Estimates, from a fitted model

ML-estimated hardness [GPa]:
TiNbIr = 9
Cu2Sn(AsSe3)2 = 1.6
ScNi3C (Pm-3m, no. 221) = 6.9
TiMn2Ga = 6.3
Ti2AlO = 4.3
Al4SiGe4 = 4.6
YVB4 = 22
Ti9Si4C7 = 4.7
Eu6Si3B6Ta15Ge10 = 11
TlAsPt (P2_1/c, no. 14) = 3.1
CoTa2C = 11
Ti0.1Al0.9N = 18
Ti0.7954S0.0246Ta0.1Al1.08 = 4.5
Nb0.9FeW0.1 = 12
Pa-3 Ca(NS3)2 = 1.6
LaNbRh3 = 4.2